# Approximate values from a learned model (not simulated directly)

When amorphous SiO2/HfO2 with an oxide layer of 50% Pr and 50% Zr is calculated with ML-r2SCAN (remark: a learned potential made the glass; this method failed a lab check; the HfO2 is largely crystalline), the Vth shift is -0.373 V.